A fitted model's guesses for real and hypothetical materials

Calculations on Rh5Pd25Te8 [I4/m, tetragonal] with ML-r2SCAN meta-GGA yield a modulus of rigidity of 34.4 GPa.
Calculations on LiBi3O4Br2 [P-1] with ML-r2SCAN meta-GGA yield a modulus of rigidity of 19.3 GPa.